monoclinic Sr2Li2HfP4S10 (C2/m, no. 12) by ML-DFT (r2SCAN) -> mean electron effective mass 1.34 m_e
CsAc(CO3)2 (C2/c) by ML-DFT (r2SCAN) -> mean electron effective mass 0.96 m_e
tetragonal Ca2Sc(SO4)2ClF2·4H2O (I4/m, no. 87) by ML-DFT (r2SCAN) -> mean electron effective mass 10.1 m_e
orthorhombic C7H5Br2NO (P212121, no. 19) by ML-r²SCAN+rVV10 -> mean electron effective mass 5.7 m_e
Ba5V3O12Cl apatite by ML-DFT (r2SCAN) -> mean electron effective mass 15.3 m_e
monoclinic C10H12IN5O3 (P21, no. 4) by ML-r²SCAN+rVV10 -> mean electron effective mass 8.6 m_e
Ba5TaAuO10 (P-1) by ML-DFT (r2SCAN) -> mean electron effective mass 1.78 m_e
hexagonal CeInO2P (P-6m2, no. 187) by ML-DFT (r2SCAN) -> mean electron effective mass 15.9 m_e